Estimates from a network trained on simulations for real and hypothetical materials.

trigonal PdCo2Be2Si (P-3m1, trigonal) was studied in ML-r2SCAN meta-GGA, where its largest atomic moment equals 0.75 μB. hexagonal YZrPd4Rh2 (P-6m2, hexagonal) was studied in ML-r2SCAN meta-GGA, where its least unscreened plasma energy over polarisations equals 3.29 eV. Ti5AuIn2 (I4/mmm) was studied in ML-r2SCAN meta-GGA, where its elastic constant (C33) equals 162 GPa. hexagonal PaOs2 (P6_3/mmc, hexagonal) was studied in ML-r2SCAN meta-GGA, where its longitudinal sound speed equals 4.01 km/s. triclinic Sr2Fe(ScO3)2 (P-1, triclinic) was studied in ML-r2SCAN+U, where its density equals 4.70 g/cm³. Within ML-r2SCAN meta-GGA, tetragonal IrAu4Zn5 (P4/mmm, tetragonal) is found to have an elastic constant (C11) of 182 GPa. Within ML-r2SCAN meta-GGA, orthorhombic LaPtSnIn (Amm2, orthorhombic) is found to have an interband ε2 (3 eV) of 14.3. Within ML-r2SCAN+rVV10, orthorhombic Sr3YO4 (Cmmm, orthorhombic) is found to have a Young's modulus of 176 GPa.